Estimates, from a fitted model

Columns: ML-estimated highest Γ-point phonon frequency [cm⁻¹]; ML-estimated coefficient of thermal conductivity [W m⁻¹ K⁻¹]; ML-estimated enthalpy of formation from the elements [eV/atom]; ML-estimated Debye temperature [K]
LaSr0.57Ba0.43NiO4 650, 3.23, -2.7, 372
AgS2 480, 9.1, -0.09, 238
Nd3PbN 310, 13.6, -1.1, 235
RbBeSb 550, 5.7, -0.31, 243
CaAg2GeSe4 290, 0.485, -0.72, 172
B2N4OSr4 1800, 2.33, -1.6, 326
Pt3Sb4Te2 190, 12.3, -0.47, 223
CsGaH8N4 3300, 1.75, -0.36, 311